According to ML-r²SCAN+rVV10, the (010) surface of Ba3SiO [Pnma] has an ionization energy of 1.95 eV.
According to ML-r²SCAN+U+rVV10, the (120) surface of Cu1 O3 Pr1 [Imma] (remark: 4f levels left out) has an ionization energy of 6.03 eV.
According to ML-r²SCAN, the (010) surface of N2 Sr1 Ti1 [Pnma] has an ionization energy of 3.67 eV.
According to ML-r²SCAN, the (0001) surface of Al3 O7 P1 [R3m] has an ionization energy of 7.92 eV.